# Values estimated by a neural network (not calculations)

compound & functional & remark & electron barrier height [eV] \\
\hline
P6$_4$22 TaSi$_2$ (0001) contact on Aea2 Si$_2$CN$_4$ (100) & ML-r2SCAN+rVV10 with HSE06 band edges & this method failed a lab check & 3.09 \\
Fd-3m LiGa (100) contact on P6$_3$/mmc InGaO$_3$ (10-12) & ML-r2SCAN+rVV10 with HSE06 band edges & this method failed a lab check & -0.35 \\
Fm-3m ScSb (100) contact on P-3m1 CaZn$_2$Sb$_2$ (0001) & ML-r2SCAN+rVV10 with HSE06 band edges & this method failed a lab check & 0.56 \\
Fm-3m Ir$_2$P (111) contact on Fm-3m NaCl (100) & ML-r2SCAN+rVV10 with HSE06 band edges & this method failed a lab check & 2.95 \\